{"formula": "GeMg4Ru2Si", "sg": "P-6m2", "xc": "ML-DFT-r2SCAN", "hyperbolic bandwidth [eV]": 0.005}
{"formula": "Al2Sb4Sr3", "sg": "C2/m", "xc": "ML-r2SCAN+rVV10", "hyperbolic bandwidth [eV]": 0.000}
{"formula": "Mg2Ni2Ga", "sg": "Immm", "xc": "ML-DFT-r2SCAN", "hyperbolic bandwidth [eV]": 0.000}
{"formula": "Au4Ca2Ge3P", "sg": "P4mm", "xc": "ML-DFT-r2SCAN", "hyperbolic bandwidth [eV]": 0.000}
{"formula": "Bi2Ga4MgPd3", "sg": "P-4m2", "xc": "ML-DFT-r2SCAN", "hyperbolic bandwidth [eV]": 0.000}
{"formula": "La2Pt5Zn3", "sg": "Ibam", "xc": "ML-DFT-r2SCAN", "hyperbolic bandwidth [eV]": 0.000}
{"formula": "Ca3Pt2In", "sg": "Immm", "xc": "ML-DFT-r2SCAN", "hyperbolic bandwidth [eV]": 0.000}
{"formula": "AlLaSb2", "sg": "I-42d", "xc": "ML-r2SCAN+rVV10", "hyperbolic bandwidth [eV]": 0.001}
{"formula": "BiLaTeTh", "sg": "P4/nmm", "xc": "ML-DFT-r2SCAN", "hyperbolic bandwidth [eV]": 0.000}
{"formula": "ScAu2Ga2Sn", "sg": "P-3m1", "xc": "ML-DFT-r2SCAN", "hyperbolic bandwidth [eV]": 0.000}
{"formula": "AlGaNiZr", "sg": "Pmmm", "xc": "ML-DFT-r2SCAN", "hyperbolic bandwidth [eV]": 0.000}
{"formula": "Pd3Co", "sg": "P-6m2", "xc": "ML-DFT-r2SCAN", "hyperbolic bandwidth [eV]": 0.000}
{"formula": "Fe3Si2W", "sg": "P4/mmm", "xc": "ML-DFT-r2SCAN", "hyperbolic bandwidth [eV]": 0.000}
{"formula": "BaIn3Pt3", "sg": "Pmmn", "xc": "ML-DFT-r2SCAN", "hyperbolic bandwidth [eV]": 0.000}
{"formula": "In3IrLa", "sg": "I4mm", "xc": "ML-DFT-r2SCAN", "hyperbolic bandwidth [eV]": 0.000}
{"formula": "AgAu14Ga", "sg": "Amm2", "xc": "ML-DFT-r2SCAN", "hyperbolic bandwidth [eV]": 0.000}